Estimates from a network trained on simulations for known or invented materials (not first-principles results):

[ML-DFT-r2SCAN] Y2Ni4Ga3 (Cmce): bulk elastic modulus = 123 GPa
[ML-DFT-r2SCAN] Zr3Tc2Ni (P-3m1): electron-phonon resistivity at 300 K = 13.9 micro-ohm cm
[ML-r2SCAN+rVV10] Ta4Ti6Ga15Ge4 (P42/nnm): shear modulus μ = 86 GPa
[ML-DFT-r2SCAN] PdGe6Y2 (C2/m): predicted band gap = 0.00 eV
[ML-r2SCAN+rVV10] C21H17ClFN3O2 (P1): predicted band gap = 3.02 eV
[ML-DFT-r2SCAN] RbAlS2 (I-42d): α_V/3 at room temperature = 18.1 ppm/°C
[ML-r2SCAN+rVV10] GePt2 (I4_1/a), (001) face: surface energy γ = 1.53 J/m^2
[ML-DFT-r2SCAN] LaAgGa2 (Pnma): E_f = -0.57 eV/atom
[ML-r2SCAN+rVV10] LiSc3O5 (C2/m), (100) surface: E_vac − E_VBM = 6.17 eV
[ML-DFT-HSE06] AgBO2 (P2_1/c), interstitial Ag (remark: further charges may be stable): (+/0) defect level above the top of the valence band = 2.52 eV
[ML-DFT-r2SCAN] Ta2Al2CoC (I422): plasma energy ħω_p = 2.51 eV
[ML-DFT-r2SCAN] a-Ge29Sb8Te48Se15 (at.%) (remark: a learned potential made the glass): static relative permittivity = 25.7